Rough figures, taken from calculations and perturbed at random

cubic GaAs, Si–Cu complex (Si<sub>As</sub>–Cu<sub>Ga</sub>) / approximate HSE06 (remark: Cu_Ga–Si_As can rearrange into a lower defect) / pairing energy for neutral pair from neutral constituents (positive means attraction) 0.53 eV